Surrogate-model predictions

When substitutional Mg on the Si site immediately neighbouring a single H interstitial in orthorhombic Si2N2O is calculated with ML-estimated HSE06, the binding energy (positive if they attract) (between neutral defects) is 5.03 eV.
We ran ML-predicted HSE06 on the Ca_B-Sb_B pair in cubic BN and found that its binding energy (positive if they attract) (Ca_B(-1) + Sb_B(+2) → Ca_B–Sb_B(+1)) is 1.52 eV.
We ran ML-HSE06 on a complex of Li on the In site and substitutional Sb on the In sublattice in bixbyite In2O3 and found that its binding energy, neutral complex from neutral partners is 4.69 eV.
When Nb replacing a C atom paired with a vacancy on the C site in diamond is calculated with surrogate HSE06, the binding energy of the complex formed via Nb_C(0) + v_C(-2) → Nb_C–v_C(-2) is 10.4 eV.
We ran ML-HSE06 on a complex of the Zr_Ga substitutional defect and the F-on-N substitution at nearest-neighbour separation in wurtzite GaN and found that its energy gain upon F_N(0) + Zr_Ga(+1) → F_N–Zr_Ga(+1) is 0.56 eV.
We ran estimated HSE06 on Zr substituting for Hf beside a Lu atom occupying a Hf site in polar orthorhombic HfO2 (Pca21) and found that its binding energy (positive if they attract) (Lu_Hf(-1) + Zr_Hf(0) → Lu_Hf–Zr_Hf(-1)) is 0 eV.
When Mo at a Ga site beside In at a Ga site in β-Ga2O3 is calculated with surrogate HSE06, the energy released by the reaction In_Ga(0) + Mo_Ga(+3) → In_Ga–Mo_Ga(+3) is -0.08 eV.
We ran ML-predicted HSE06 on the N_O substitutional defect and substitutional Zn on the Ge site on neighbouring sites in rutile GeO2 and found that its association energy for N_O(+3) + Zn_Ge(0) → N_O–Zn_Ge(+3) is 3.57 eV.
When a complex of the Si-on-Sc substitution and a single Ge atom replacing Sc at nearest-neighbour separation in bixbyite Sc2O3 is calculated with ML-predicted HSE06, the pair binding energy (Ge_Sc(+1) + Si_Sc(+1) → Ge_Sc–Si_Sc(+2)) is 0.28 eV.
We ran ML-HSE06 on K on Si's site next to Sc on Si's site in 4H-SiC (P63mc) and found that its binding energy associated with K_Si(+1) + Sc_Si(-1) → K_Si–Sc_Si(0) is 0.63 eV.
When a complex of a La_Zr substitution and the Zr vacancy in monoclinic ZrO2 is calculated with ML-estimated HSE06, the neutral binding energy is 1.32 eV.
When Cu on La's site next to Sr on La's site in hexagonal La2O3 is calculated with surrogate HSE06, the pair binding energy at total charge -1 is 0.34 eV.
We ran surrogate HSE06 on a complex of an interstitial H atom and interstitial N at nearest-neighbour separation in wurtzite AlN and found that its binding energy with the Fermi level at mid-gap is 2.5 eV.
We ran estimated HSE06 on substitutional Sn on the In site with the N-on-P substitution as its nearest neighbour in zinc-blende InP and found that its energy released by the reaction N_P(0) + Sn_In(+1) + 2 e⁻ → N_P–Sn_In(-1) is 0.02 eV.
When vanadium at an interstitial site paired with a carbon atom occupying an aluminum lattice site in corundum (aluminum(III) oxide) is calculated with ML-estimated HSE06, the pairing energy (C_Al (q = -2) + vanadiumᵢ (q = +1) -> (C_Al-vanadiumᵢ) (q = -1), positive if bound) is 4.86 eV.
When a F interstitial paired with an extra, interstitial Fe atom in zinc-blende SiGe (an ordered alloy) is calculated with estimated HSE06, the complex binding energy for total charge +1 is 0.46 eV.
We ran ML-predicted HSE06 on a single F interstitial and an extra Li atom between lattice sites side by side in zinc-blende AlAs (F-43m) and found that its binding energy, neutral complex from neutral partners is 2.5 eV.
We ran ML-estimated HSE06 on the Mn_i-Na_i complex in diamond cubic Si (Fd-3m) and found that its energy gain upon Mn_i(0) + Na_i(+1) + e⁻ → Mn_i–Na_i(0) is 0.35 eV.
When C occupying one Ge site adjacent to an interstitial Be atom in diamond-cubic Ge (Fd-3m) is calculated with ML-predicted HSE06, the neutral complex dissociation energy is 0.95 eV.
We ran surrogate HSE06 on Ga on Mg's site next to Sc on Mg's site in rock-salt MgO and found that its binding energy with the Fermi level at the conduction band's bottom is 0.41 eV.
We ran estimated HSE06 on a vacant O site immediately neighbouring a single F interstitial in low quartz (SiO2) and found that its pair binding energy at total charge +1 is 4.79 eV.
When substitutional Be on the Zn sublattice next to a Be_i interstitial in wurtzite ZnO is calculated with ML-predicted HSE06, the binding energy, neutral complex from neutral partners is 0.51 eV.
We ran ML-predicted HSE06 on the Zn_Ti-F_i pair in tetragonal SrTiO3 and found that its neutral binding energy is 0.71 eV.
When Si on the Sn sublattice in the first coordination shell of interstitial Cl in litharge-type SnO is calculated with surrogate HSE06, the binding energy (positive if they attract) (between neutral defects) is 0.62 eV.